Estimates, from a fitted model

Columns: ML-estimated formation energy [eV/atom]; ML-estimated thermal conductivity [W m⁻¹ K⁻¹]
Zr2Sn | -0.66 15.3
cubic Nd2CdO4 (Fd-3m) | -3.01 2.92
Nd6Sb10WO27 | -2.36 1.46
TaCo3F11 | -2.72 1.78
Mn3TlSN3 | -0.29 4.52
Cs2RbGdCl6 | -2.46 0.78
MgPt3I14 | -0.31 0.71
Fe3CCl10 | -0.92 1.21
Ba4SiGd2As6 | -1.25 0.97
Mg3Bi | -0.22 10.5
TmBrB | -1.34 9.4
Mg2Os | -0.03 20.1
CsHS | -0.93 1.04
cubic Rb7AsSe6 (P213) | -1.15 0.56
Rh3Sb2 | -0.49 9.5
orthorhombic MgPt (Pnma) | -0.77 137
Ba2SrO4 | -2.66 1.12
Ti2In2O7 | -2.65 2.46
Sr3H9Ga | -0.45 2.24
Ca7Bi3As3Cl2O20 | -2.28 1.43
K3LuCl6 | -2.43 1.37
Ir3As2Se3F12 | -1.49 1.60
Ce2IO10 | -1.76 2.51
Sr2CdCrSe6 | -1.17 0.72